Approximate values from a learned model for known or invented materials (not calculations)

With ML-r2SCAN+rVV10, we obtain for Na2InScSe4 (space group P2/m) a conduction-band effective mass of 0.47 m0. With ML-r2SCAN+rVV10, we obtain for C4H18Cl4CoN8O4 (space group P21/c) a conduction-band effective mass of 34 m0. Calculations on AlFeO12Sb6 (space group Cmc21) with ML-r2SCAN+U yield a conduction-band effective mass of 21.5 m0. Calculations on I4O20Rb2U3 (space group P-1) with ML-r2SCAN yield a conduction-band effective mass of 43 m0. Calculations on TaNbS2N2 (space group Cc) with ML-r2SCAN yield a conduction-band effective mass of 0.75 m0. Calculations on BaO6Y2Zr (space group R3) with ML-r2SCAN yield a conduction-band effective mass of 0.99 m0. With ML-r2SCAN, we obtain for barium vanadium trisulfide (space group P212121) a conduction-band effective mass of 3.8 m0. Calculations on Sr4Zr2TiPbO12 (space group P21) with ML-r2SCAN yield a conduction-band effective mass of 0.77 m0. With ML-r2SCAN+rVV10, we obtain for EuNa2AgTe2 (space group I4/mmm) a conduction-band effective mass of 0.275 m0. Calculations on C6H14ClNO6 (space group P21) with ML-r2SCAN+rVV10 yield a conduction-band effective mass of 7.3 m0. With ML-r2SCAN, we obtain for F8HgK3Rb3 (space group R-3m) a conduction-band effective mass of 0.83 m0. Calculations on C10H17N3PbS2 (space group P-1) with ML-r2SCAN+rVV10 yield a conduction-band effective mass of 2.16 m0.